Estimates for ideal, clean interfaces

estimated r2SCAN+rVV10 gives tetragonal Mo5Ge3(101) deposited on pyroxene-type BiGaO3(001) (remark: this method failed a lab check: work of separation) a work of separation of 1.8 J/m².
estimated r2SCAN+rVV10 predicts that tetragonal Nb5Te4(110) deposited on cubic Cs2PbCl6(100) (remark: this method failed a lab check: work of separation) has a work of separation of 0.4 J/m².
estimated r2SCAN+rVV10 gives R-3m As(0001) on P-3m1 TiTe2(0001) a work of separation of 0.4 J/m².
estimated r2SCAN+rVV10 predicts that monoclinic TaAs2(20-1) deposited on hexagonal ZrNi3(10-10) has a work of separation of 3.5 J/m².
estimated r2SCAN+rVV10 gives Im-3m K(110) on P2/c ScTaO4(110) (remark: this method failed a lab check: work of separation) a work of separation of 0.7 J/m².
estimated r2SCAN+rVV10 predicts that P63/mmc RhTe(10-11) on Pm-3m NdCd(100) has a work of separation of 3.4 J/m².
estimated r2SCAN+rVV10 gives orthorhombic Mo2C(111) deposited on hexagonal Sr(10-10) a work of separation of 2.3 J/m².
estimated r2SCAN+rVV10 predicts that In(101) on NiSi(111) (MnP structure) (remark: this method has passed no lab check, and failed one on pairs that react) has a work of separation of 1.8 J/m².
estimated r2SCAN+rVV10 predicts that cubic CoSi2(110) deposited on orthorhombic Pd2B(101) has a work of separation of 3.3 J/m².
estimated r2SCAN+rVV10 predicts that P4/mmm CoPt(001) on P-421m BaS3(101) (remark: this method failed a lab check: work of separation) has a work of separation of 3 J/m².
estimated r2SCAN+rVV10 predicts that orthorhombic LaInO3(100) deposited on cubic BaZrO3(110) has a work of separation of 2.8 J/m².
estimated r2SCAN+rVV10 gives B2 HoRh(111) deposited on C15 YRh2(111) a work of separation of 3.5 J/m².
estimated r2SCAN+rVV10 gives Pm-3n Nb3Sn(110) on Cmcm ZrSi2(010) a work of separation of 5 J/m².
estimated r2SCAN+rVV10 predicts that Pm-3m PrHg(111) on P63/mmc NbSe2(0001) has a work of separation of 1.8 J/m².
estimated r2SCAN+rVV10 gives cubic MgPd(110) deposited on palmierite-type Sr3V2O8(01-12) (remark: this method failed a lab check: work of separation) a work of separation of 0.9 J/m².
estimated r2SCAN+rVV10 predicts that orthorhombic Co2Si(101) deposited on cubic InP(111)A (remark: this method failed a lab check: work of separation) has a work of separation of 2.6 J/m².